Properties predicted by machine learning for materials that may not exist

With ML-r2SCAN meta-GGA, we obtain for an isolated Au impurity in Al in No. 194 a ΔH_sol (elemental solute reference) of -0.35 eV. Calculations on BaNdF₅ in No. 15 with ML-HSE06 hybrid DFT (remark: 4f levels left out) yield a predicted bandgap of 9.45 eV.